Machine-learning estimates, not calculations

4H-SiC, nearest-neighbor pair of a Cr_i interstitial and carbon substituting for silicon by estimated HSE06 (remark: shallow levels aren't counted) → ε(+2/+1) referenced to the valence band edge 1.04 eV